Machine-learning estimates, not calculations

Formula & Method & Remark & Result \\
\hline
HgF2 (110) deposited on NaLuS2 (10-14) & ML-predicted r²SCAN+rVV10 & - & interface separation energy 1.51 J m-2 \\
LuNbO4 (010) deposited on SiO2 (110) (I-42d) & ML-predicted r²SCAN+rVV10 & - & interface separation energy 2.32 J m-2 \\
CuAu3 (110) deposited on BiInO3 (100) & ML-predicted r²SCAN+rVV10 & this method failed a lab check: work of separation & interface separation energy 1.45 J m-2 \\
I4/mcm Nb5Ge3(110) on I4/mmm Mn2Au(001) & ML-predicted r²SCAN+rVV10 & - & interface separation energy 3.47 J m-2 \\
Dy (0001) deposited on Mo5Ge3 (110) & ML-predicted r²SCAN+rVV10 & - & interface separation energy 3.45 J m-2 \\
ScCl3 (0001) deposited on TiO2 (101) (P42/mnm) & ML-predicted r²SCAN+rVV10 & - & interface separation energy 0.24 J m-2 \\
Pmmn TaNi3(010) on P-3m1 Ta2C(0001) & ML-predicted r²SCAN+rVV10 & - & interface separation energy 5.63 J m-2 \\
α-W (110) deposited on hexagonal La (0001) & ML-predicted r²SCAN+rVV10 & - & interface separation energy 3.19 J m-2 \\
InSe (0001) (P63/mmc) deposited on cubic CdS (111)B & ML-predicted r²SCAN+rVV10 & - & interface separation energy 0.37 J m-2 \\
Al (111) coating on CuAl2-structured W2B (101) & ML-predicted r²SCAN+rVV10 & this method has passed no lab check, and failed one on pairs that react & work of interfacial separation per unit area 3.95 J m-2 \\
NbRh3 (111) deposited on Na (110) & ML-predicted r²SCAN+rVV10 & - & interface separation energy 1.61 J m-2 \\
Ta3B2 (100) deposited on FeCo (110) & ML-predicted r²SCAN+rVV10 & - & interface separation energy 4.97 J m-2 \\
R-3c Ni3C(10-14) on C2/c LuNbO4(110) & ML-predicted r²SCAN+rVV10 & this method failed a lab check: work of separation & interface separation energy 1.47 J m-2 \\
β-Co (111) deposited on V (100) & ML-predicted r²SCAN+rVV10 & - & interface separation energy 4.48 J m-2 \\
InTe (110) deposited on β-Co (111) & ML-predicted r²SCAN+rVV10 & - & interface separation energy 1.91 J m-2 \\
P4/mmm TaRu(110) on P-3m1 Ni2In3(10-10) & ML-predicted r²SCAN+rVV10 & - & interface separation energy 3.75 J m-2 \\
TaO2 (100) deposited on Ag3PS4 (010) & ML-predicted r²SCAN+rVV10 & this method failed a lab check: work of separation & interface separation energy 0.54 J m-2 \\
Pm-3m CsAu(110) on Pm-3m BaSnO3(110) & ML-predicted r²SCAN+rVV10 & - & interface separation energy 0.98 J m-2 \\
LiGa (100) deposited on AuSn (10-11) & ML-predicted r²SCAN+rVV10 & - & interface separation energy 1.77 J m-2 \\
Cu2CdGeTe4 (001) deposited on HfS2 (0001) & ML-predicted r²SCAN+rVV10 & - & interface separation energy 0.31 J m-2 \\
R-3m YOF(0001) on Pmn21 Cu3PSe4(010) & ML-predicted r²SCAN+rVV10 & - & interface separation energy 0.33 J m-2 \\
LaRh (111) deposited on Ir2P (100) & ML-predicted r²SCAN+rVV10 & - & interface separation energy 3.79 J m-2 \\
P-6m2 ZrTe(10-10) on Pm-3m YPd3(100) & ML-predicted r²SCAN+rVV10 & - & interface separation energy 1.76 J m-2 \\
AgI (110) deposited on Si (110) & ML-predicted r²SCAN+rVV10 & - & interface separation energy 1.03 J m-2 \\
Os (10-10) deposited on NbTe4 (110) & ML-predicted r²SCAN+rVV10 & - & interface separation energy 1.93 J m-2 \\
Fm-3m Rh(111) on P4/mmm TiAl(101) & ML-predicted r²SCAN+rVV10 & - & interface separation energy 5.4 J m-2 \\
Pm-3m KMgF3(100) on P4/nmm SnO(001) & ML-predicted r²SCAN+rVV10 & - & interface separation energy 0.3 J m-2 \\
PdTe (10-10) deposited on PtAl (100) & ML-predicted r²SCAN+rVV10 & - & interface separation energy 1.29 J m-2 \\
CaWO4 (101) deposited on MgO2H2 (0001) & ML-predicted r²SCAN+rVV10 & - & interface separation energy 0.67 J m-2 \\
Ba2ZnN2 (001) deposited on YSF (10-10) & ML-predicted r²SCAN+rVV10 & - & interface separation energy 0.81 J m-2 \\
NiPS3 (001) deposited on AgScO2 (0001) & ML-predicted r²SCAN+rVV10 & - & interface separation energy 0.96 J m-2 \\
Cmc21 WP2(021) on P6/mmm TaB2(10-11) & ML-predicted r²SCAN+rVV10 & - & interface separation energy 1.57 J m-2 \\